Estimates for ideal, clean interfaces

{"formula": "FeB-type ZrGe(001)/face-centered cubic Ag(100) stack", "xc": "estimated r2SCAN+rVV10", "work of separation W_sep [J m-2]": 1.86}
{"formula": "α-Ta(110)/monoclinic InGa₃N₄(010) [wurtzite (11-20)] stack", "xc": "estimated r2SCAN+rVV10", "remark": "this method failed a lab check: work of separation", "work of separation W_sep [J m-2]": 3.52}
{"formula": "tetragonal MoSi₂(110)/hexagonal TlInS₂(0001) stack", "xc": "estimated r2SCAN+rVV10", "remark": "this method failed a lab check: work of separation", "work of separation W_sep [J m-2]": 0.86}
{"formula": "Fm-3m TaN(100) on Cmcm TiSi2(010)", "xc": "estimated r2SCAN+rVV10", "work of separation W_sep [J m-2]": 2.88}
{"formula": "cubic Cs₂TeBr₆(111)/hexagonal ZnS(0001)B stack", "xc": "estimated r2SCAN+rVV10", "work of separation W_sep [J m-2]": 0.25}
{"formula": "rock-salt NdN(100)/rhombohedral Cs₂O(0001) stack", "xc": "estimated r2SCAN+rVV10", "work of separation W_sep [J m-2]": 0.29}
{"formula": "monoclinic ZrS₃(001)/monoclinic Cu₂SiS₃(010) stack", "xc": "estimated r2SCAN+rVV10", "work of separation W_sep [J m-2]": 0.28}
{"formula": "B2 TbMg(100)/tetragonal Dy₂O₂Te(102) stack", "xc": "estimated r2SCAN+rVV10", "remark": "this method failed a lab check: work of separation", "work of separation W_sep [J m-2]": 1.69}
{"formula": "P6/mmm ZrB2(10-11) on R-3m TlBiTe2(10-14)", "xc": "estimated r2SCAN+rVV10", "remark": "this method failed a lab check: work of separation", "work of separation W_sep [J m-2]": 1.51}
{"formula": "R-3m CdCl2(0001) on I41/a CaWO4(112)", "xc": "estimated r2SCAN+rVV10", "work of separation W_sep [J m-2]": 0.25}
{"formula": "hexagonal Cr₂AlC(0001)/cubic ScSe(100) stack", "xc": "estimated r2SCAN+rVV10", "work of separation W_sep [J m-2]": 2.29}
{"formula": "Rh(001) on Ti2N(101) (anti-rutile structure)", "xc": "estimated r2SCAN+rVV10", "remark": "this method has passed no lab check, and failed one on pairs that react", "work of separation W_sep [J m-2]": 4.56}